Machine-learning estimates, not calculations

Within ML-predicted r2SCAN+rVV10, K(110)/TiSi2(010) (C54 structure) (remark: this method has passed no lab check, and failed one on pairs that react) is found to have an interfacial work of separation of 1.14 J m⁻².

Within ML-predicted r2SCAN+rVV10, Pt3Sn(111) on ZrSi(210) (FeB structure) (remark: this method has passed no lab check, and failed one on pairs that react) is found to have an interfacial work of separation of 3.4 J m⁻².

Ir4Si5(100) on top of Rb2TeCl6(111) was studied in ML-predicted r2SCAN+rVV10 (remark: this method failed a lab check: work of separation), where its interfacial work of separation equals 0.48 J m⁻².

Li(110)/Sc2Si2O7(110) (thortveitite structure) was studied in ML-predicted r2SCAN+rVV10 (remark: this method failed a lab check: a work of adhesion's change between two substrates), where its interfacial work of separation equals 1.08 J m⁻².

MnAs(10-10) on top of PbF2(111) was studied in ML-predicted r2SCAN+rVV10 (remark: this method failed a lab check: work of separation), where its interfacial work of separation equals 0.63 J m⁻².

Within ML-predicted r2SCAN+rVV10, Ni3Si(111) on top of ZrB2(0001) is found to have an interfacial work of separation of 4.97 J m⁻².

Within ML-predicted r2SCAN+rVV10, AgInSe2(101) on top of ZnCl2(010) is found to have an interfacial work of separation of 0.53 J m⁻².

Within ML-predicted r2SCAN+rVV10, Sr2Nb5O9(001) on top of LaGa2(10-12) is found to have an interfacial work of separation of 2.08 J m⁻².

P63/mmc MnSb(10-10) on Fd-3m Ge(110) was studied in ML-predicted r2SCAN+rVV10 (remark: this method failed a lab check: work of separation), where its interfacial work of separation equals 1.9 J m⁻².

Within ML-predicted r2SCAN+rVV10, P42/mnm Ti2N(210) on P213 CoSi(111) is found to have an interfacial work of separation of 4.41 J m⁻².

P63/mmc Ta2GaC(0001) on I4/mcm CoSn2(100) was studied in ML-predicted r2SCAN+rVV10, where its interfacial work of separation equals 3.18 J m⁻².

Within ML-predicted r2SCAN+rVV10, YRh2(100) on top of MnAs(10-10) is found to have an interfacial work of separation of 2.67 J m⁻².

Within ML-predicted r2SCAN+rVV10, Fd-3m Bi2Ir2O7(110) on Fd-3m Ca2Nb2O7(110) (remark: this method failed a lab check: work of separation) is found to have an interfacial work of separation of 2.39 J m⁻².

Within ML-predicted r2SCAN+rVV10, HfW2(110) on top of GdNbO4(010) (remark: this method failed a lab check: work of separation) is found to have an interfacial work of separation of 2 J m⁻².

K(110) on top of Mg3Nb6O11(11-20) was studied in ML-predicted r2SCAN+rVV10 (remark: this method failed a lab check: work of separation), where its interfacial work of separation equals 1.12 J m⁻².

Within ML-predicted r2SCAN+rVV10, In(001) on top of LaTe(100) is found to have an interfacial work of separation of 1.24 J m⁻².